{"compound": "crystalline IrZrN2 deposited on amorphous Al2O3", "method": "ML-DFT-r2SCAN", "remark": "a learned potential made the glass; this method failed a lab check", "effective metal work function [eV]": 4.49}
{"compound": "Zn deposited on amorphous SiO2", "method": "ML-DFT-r2SCAN", "remark": "a learned potential made the glass; this method failed a lab check", "effective metal work function [eV]": 4.08}
{"compound": "crystalline Ti3FeC4 deposited on amorphous Al2O3, interfacial oxygen 7 nm⁻²", "method": "ML-DFT-r2SCAN", "remark": "a learned potential made the glass; this method failed a lab check", "effective metal work function [eV]": 4.43}
{"compound": "TlRu deposited on amorphous Al2O3", "method": "ML-DFT-r2SCAN", "remark": "a learned potential made the glass; this method failed a lab check", "effective metal work function [eV]": 3.91}